# A fitted model's guesses for materials that may not exist (not first-principles results)

At the ML-DFT-HSE06 level, the (102) surface of Mg2TeS (I-42d) (from the bulk band edges) shows an ionization energy of 6.47 eV.
According to ML-DFT-r2SCAN, a (1 0 0) slab of Ca3Al2P4 (calcium aluminum phosphide) (C2/c, no. 15) (from the bulk band edges) has an ionization energy of 3.47 eV.
At the ML-DFT-HSE06 level, the PS (0 1 1) surface (P2_1/c, no. 14) (from the bulk band edges) shows an ionization energy of 6.53 eV.
According to ML-DFT-r2SCAN, the (310) surface of Sr4TiMoO9 (C2/c) (from the bulk band edges) has an ionization energy of 6.07 eV.
According to ML-DFT-HSE06, a (1 1 -2) slab of LiTlO (lithium thallium oxide) (C2/m, no. 12) (from the bulk band edges) has an ionization energy of 4.61 eV.
According to ML-r2SCAN+U, a (1 3 0) slab of HfSn2O6 (hafnium tin oxide) (Pnnm, no. 58) (from the bulk band edges) has an ionization energy of 7.92 eV.
According to ML-DFT-HSE06, the (010) surface of Y5Ir2O12 (C2/m) (from the bulk band edges) has an ionization energy of 4.15 eV.
At the ML-DFT-HSE06 level, a (1 0 0) slab of AgRbO (silver rubidium oxide) (P4_2/ncm, no. 138) (from the bulk band edges) shows an ionization energy of 4.02 eV.
At the ML-DFT-r2SCAN level, the (010) surface of Y16TiMo15O48 (P-1) (from the bulk band edges) shows an ionization energy of 3.58 eV.
According to ML-DFT-HSE06, the (110) surface of HfGeTe4 (I41/amd) (from the bulk band edges) has an ionization energy of 5.27 eV.
According to ML-DFT-r2SCAN, the SrAgSbS3 (1 1 1) surface (P2_1/m, no. 11) (from the bulk band edges) has an ionization energy of 4.52 eV.
At the ML-DFT-HSE06 level, a (1 1 -1) slab of ZnZrNb2O8 (zinc zirconium niobium oxide) (P2/c, no. 13) (from the bulk band edges) shows an ionization energy of 8.60 eV.